Estimates, from a fitted model

For each compound: ML-estimated formation enthalpy [eV/atom]; ML-estimated volume per atom [Å³ per atom]
In3Se4 = -0.61 26
SmS2 = -2.0 21
Bi2KNbO6 = -2.0 15.4